Estimated by a model fitted to DFT

| Compound | Functional | Remark | Work of separation [J/m²] |
|---|---|---|---|
| cubic zinc thioaluminate (100) deposited on orthorhombic zirconia(100) | ML-estimated r2SCAN+rVV10 | - | 0.97 |
| hexagonal cadmium(0001) deposited on monoclinic vanadium pentoxide (001) | ML-estimated r2SCAN+rVV10 | this method failed a lab check: work of separation | 0.86 |
| cubic rubidium chloride (100) deposited on tetragonal cobalt(II) fluoride (100) | ML-estimated r2SCAN+rVV10 | - | 0.4 |
| I4/mcm Mo2B(001) on Pmmn Cu3Sn(001) | ML-estimated r2SCAN+rVV10 | - | 3.4 |